Estimates from a network trained on simulations for possibly hypothetical materials.

When Zn₄Sr₄N in P4/nbm, #125 is calculated with ML-DFT (r2SCAN), the ε2 at 1 eV excluding the intraband (Drude) term is 19.0.
We ran ML-DFT (r2SCAN) on SnGa₇In₁₀ in Pmmn, #59 and found that its ε2 at 1 eV excluding the intraband (Drude) term is 93.
When Ca5Zn3In2Ir3 in P2 is calculated with ML-DFT (r2SCAN), the ε2 at 1 eV excluding the intraband (Drude) term is 31.1.
We ran ML-DFT (r2SCAN) on Au₅Pd₆Mn in Cmmm, #65 and found that its ε2 at 1 eV excluding the intraband (Drude) term is 26.5.
When In₇Cu₂Ti in I4/mmm, #139 is calculated with ML-DFT (r2SCAN), the ε2 at 1 eV excluding the intraband (Drude) term is 48.2.
When InAuPtPd in F4̄3m, #216 is calculated with ML-DFT (r2SCAN), the ε2 at 1 eV excluding the intraband (Drude) term is 10.0.
When Pd₂BaCa in P4/mmm, #123 is calculated with ML-DFT (r2SCAN), the ε2 at 1 eV excluding the intraband (Drude) term is 35.2.
When ZnLa₂B₃ in Fmmm, #69 is calculated with ML-DFT (r2SCAN), the ε2 at 1 eV excluding the intraband (Drude) term is 23.3.
When GaAg₃Sr₂Ge₄ in P4̄m2, #115 is calculated with ML-DFT (r2SCAN), the ε2 at 1 eV excluding the intraband (Drude) term is 19.8.
We ran ML-DFT (r2SCAN) on Ga₅AlRh₆ in Cmmm, #65 and found that its ε2 at 1 eV excluding the intraband (Drude) term is 18.5.
When Zn12Cu2Pd5Rh5 in Pmm2 is calculated with ML-DFT (r2SCAN), the ε2 at 1 eV excluding the intraband (Drude) term is 30.9.
We ran ML-DFT (r2SCAN) on CoGaTl₁₅Mn₇ in I4mm, #107 and found that its ε2 at 1 eV excluding the intraband (Drude) term is 53.6.